Learned estimates of DFT results for known or invented materials

According to ML-DFT (r2SCAN), Ba2Ge5N8 (Pmn21) has a non-SOC r2SCAN band gap of 2.61 eV.